Machine-learning estimates, not calculations

* low quartz (silica), silicon self-interstitial next to sulfur replacing oxygen: ML-predicted HSE06 hybrid DFT binding energy (positive if they attract) (S_O(+1) + Si_i(+2) → S_O–Si_i(+3)) -0.89 eV
* AlN in P63mc, Hf migration by the vacancy mechanism, wurtzite, on Al's site, paired with a vacancy of Al, charge -2: ML-r2SCAN meta-GGA migration barrier 2.68 eV
* wurtzite gallium nitride in P63mc, nitrogen self-interstitial next to carbon replacing nitrogen: surrogate HSE06 hybrid DFT (remark: shallow levels aren't counted) transition level above valence band (+2/0) 1.38 eV
* zinc-blende ZnSe in F-43m, Ca on Zn's site next to interstitial F: surrogate HSE06 hybrid DFT binding energy (positive if they attract) (Ca_Zn(0) + F_i(+1) → Ca_Zn–F_i(+1)) 0.33 eV
* monoclinic HZO (HfZrO4) in Pc, hydrogen interstitial next to sulfur replacing oxygen, long-range-ordered alloy: ML-HSE06 hybrid DFT (remark: shallow levels aren't counted) transition level above valence band (+1/-1) 3.93 eV
* monoclinic IGZO (InGaZnO4) in P2/m, titanium replacing gallium next to niobium replacing indium, long-range-ordered alloy: surrogate HSE06 hybrid DFT binding energy (positive if they attract) (Fermi level at the valence band's top) -0.41 eV
* monoclinic hafnium oxide in P21/c, nitrogen interstitial next to the nitrogen interstitial: ML-estimated HSE06 hybrid DFT binding energy (positive if they attract) (Fermi level at the conduction band's bottom) -1.05 eV
* B1 magnesium oxide, yttrium replacing magnesium next to phosphorus replacing magnesium: ML-predicted HSE06 hybrid DFT binding energy (positive if they attract) (P_Mg(-2) + Y_Mg(0) → P_Mg–Y_Mg(-2)) 1.95 eV
* SrTiO3 in I4/mcm, W migration by the interstitial mechanism, tetragonal, charge +3: ML-estimated HSE06 hybrid DFT migration barrier 2.08 eV
* β-silicon nitride in P63/m, silicon self-interstitial next to gallium replacing silicon: surrogate HSE06 hybrid DFT (remark: shallow levels aren't counted) transition level below conduction band (+1/0) 2.21 eV
* zinc blende silicon carbide, germanium replacing silicon next to bismuth replacing carbon: ML-HSE06 hybrid DFT (remark: shallow levels aren't counted) transition level above valence band (+2/+1) 0.23 eV
* zinc blende boron arsenide, migration of the Sr(B)–V(B) pair, +2 charge state: ML-estimated r2SCAN meta-GGA migration barrier 3.59 eV